Provenance: each value below was estimated by a machine-learned model emulating the named method, and none was calculated or measured. Some random noise has been added.

Result for the nearest-neighbour pair of the F-on-Si substitution and an interstitial Au atom in SiGe, ordered as zinc blende (the real alloy is random), ML-estimated HSE06 level, binding energy (neutral pair relative to its separate neutral parts, positive if bound): 3.2 eV.
Estimated interstitial trapping energy (energy before capture minus energy after, neutral charge states throughout) for a single Nb interstitial trapped by a cluster of two C substituted next to a vacancy in Si (Fd-3m) (ML-estimated HSE06): 3.98 eV.
The binding energy (separated minus paired, all defects neutral) that ML-estimated HSE06 assigns to the first-neighbour pair formed by one Au atom in place of a host Ge atom and one Se atom in place of a host Si atom in SiGe, ordered as zinc blende (the real alloy is random) is 2.2 eV.
The trap binding energy (last interstitial only, all species neutral, positive if trapped) for the complex formed when a single Nb interstitial joins the dopant-decorated vacancy SiV in Ge (Fd-3m), according to ML-estimated HSE06, is 3.48 eV.
The value we adopt for the ML-estimated r2SCAN separation energy per unit area (after relaxation, impurity kept on the side that minimizes the energy) of V(110)/Mn5Si3-type Ti5Si3(10-10) with 9.2e14 Cl atoms per square centimetre between film and substrate (remark: not checked against measurements) is about 0.2 J/m2.
The ML-estimated r2SCAN functional places the interfacial segregation energy (energy at the preferred interface site, taking the semiconductor interior as zero) for the Cr interstitial at the interface of ScPd3 on Si(111) (remark: an idealized interface) at -1.7 eV.
Based on ML-estimated r2SCAN+rVV10, the work of separation (relaxed separated slabs minus the joined interface, per unit area, with the impurity on its preferred side) for Cu(001) in contact with V2C(111) (ζ-Fe2N structure) across an interface containing F at 2/3 monolayer coverage (remark: this method has passed no lab check, and failed one on pairs that react) is estimated at 0.7 J/m².
The ML-estimated r2SCAN functional places the interface segregation energy (lowest-energy interface site minus semiconductor bulk site) for an interface between Y2Au and Ge(001) containing B substituting for Ge (remark: an idealized interface) at -0.82 eV.
For the In(101)-on-aluminium diboride-type ScB2(10-11) interface carrying O at a dose of 1.3e15 cm^-2 (remark: this method has passed no lab check, and failed one on pairs that react), the relaxed interfacial work of separation expected from ML-estimated r2SCAN+rVV10 is about 0.6 J/m2.
The defect binding energy (pair and separate parts all uncharged, positive means bound) for Ru at a site normally held by Ge with Sc at a site normally held by Si as its nearest neighbour in SiGe, according to ML-estimated HSE06, is about 1.64 eV.
The ML-estimated HSE06 functional places the binding energy (drop in energy from two distant neutral defects to one neutral pair) for the nearest-neighbour pair of a vacancy left by a missing Te atom and one N atom in place of a host Mo atom in monolayer MoTe2 at 2.5 eV.
Entry for Au at an interstitial site and N on the C sublattice in adjacent positions in the C lattice: ML-estimated HSE06 binding energy (drop in energy from two distant neutral defects to one neutral pair) = about 4.8 eV.
If ML-estimated HSE06 is used for the defect in silicon made by adding the Sc interstitial to a vacant site bordered by one Sb in substitutional positions, the resulting interstitial binding energy (relative to the existing neutral cluster and a distant neutral interstitial, positive if bound) is about 3.14 eV.
